compound; space group; method; bulk modulus (K) [GPa]
Te2NiCo3; Cmcm; ML-r²SCAN; 48
Ag3Mn3TiSe8; R-3m; ML-r²SCAN; 59
C16H8O8Th; C2/c; ML-r2SCAN+rVV10; 21
CaCo4Hg2Ge4; I-42m; ML-r²SCAN; 100
Y3Zn2Al; P-3m1; ML-r²SCAN; 66
WCrMn2La2In2; P-4m2; ML-r²SCAN; 69
Sc9Al2Zn2PdO; Pmmm; ML-r²SCAN; 85
Al8O7Cl8; I212121; ML-r2SCAN+rVV10; 52
Sr22LiAs15; P3m1; ML-r2SCAN+rVV10; 36
Ta4Ti9; R-3m; ML-r²SCAN; 143
C6H7S2As; I23; ML-r2SCAN+rVV10; 11
Sc(SeO3)Cl; I-42m; ML-r²SCAN; 41